Formula & Space group & Theory & Reflectance at a wavelength of 650 nm [%] \\
\hline
LaZr$_3$SnGe$_3$Ir & Pm, #6 & ML-DFT (r2SCAN) & 50.0 \\